All results below come from a machine-learned surrogate that estimates what the named method would give; none is a calculation or measurement. Some random noise has been added.

In the case of a complex of Li substituting for Zn and Li on the Zn sublattice at nearest-neighbour separation in wurtzite ZnO, the pair binding strength (energy by which the neutral pair lies below its separate neutral constituents) from ML-predicted HSE06 is 0.8 eV.
The ML-predicted HSE06 defect-pair binding energy for Al occupying one Sn site adjacent to Be at a site normally held by Sn in SnO (P4/nmm) (remark: all defects neutral) is 0.5 eV.
Applied to Si (Fd-3m) containing an extra Co atom between lattice sites attached to a dopant-vacancy complex of composition SnV (remark: all defects neutral), ML-predicted HSE06 gives the interstitial-to-cluster binding energy as about 3.6 eV.
Within the ML-predicted r2SCAN approximation, the best-site segregation energy for interstitial N at the amorphous Ta0.7Ga0.3O2.2/Si(001) interface (remark: an idealized interface; a learned potential made the glass) takes the value -1.3 eV.
The entry for an interstitial Cl atom and the Cl_i defect in adjacent positions in the rutile GeO2 lattice (remark: all defects neutral) records the ML-predicted HSE06 pair binding energy as 1.2 eV.
Here the relaxed work of separation (cost per unit area of detaching the film, with the impurity on the more favourable face) for the CuAu(101)/CrB-type TaB(111) interface after the addition of 0.83 ML of C (remark: this method has passed no lab check, and failed one on pairs that react) is given by ML-predicted r2SCAN+rVV10 as 1.0 J/m².
For reference, the ML-predicted HSE06 total binding energy (energy released on assembling the neutral cluster from isolated neutral defects) for the vacancy-centred ZnBV cluster in Ge is 1.2 eV.
The entry for Ti(0001) on FeB-type TiB(210) with N impurities at 6.0e14 cm⁻² where the two meet (remark: this method has passed no lab check, and failed one on pairs that react) records the ML-predicted r2SCAN+rVV10 work of separation (relaxed separated slabs minus the joined interface, per unit area, with the impurity on its preferred side) as about 3.9 J/m2.
For reference, the ML-predicted HSE06 binding energy (neutral pair relative to its separate neutral parts, positive if bound) for the Te-on-Ge substitution immediately neighbouring the N_Ge substitutional defect in germanium is about 1.71 eV.
When SrMoO3(110) (cubic perovskite structure) covered first with C at 7.2 atoms per nm² and then with In(101) (remark: this method has passed no lab check, and failed one on pairs that react) is treated with ML-predicted r2SCAN+rVV10, the relaxed separation energy per unit area is 0.70 J/m².
For a system consisting of a single Si atom replacing O adjacent to Zr substituting for Y in Y2O3 (Ia-3), the ML-predicted HSE06 defect-pair binding energy (all species neutral, positive for attraction) is about 2.8 eV.
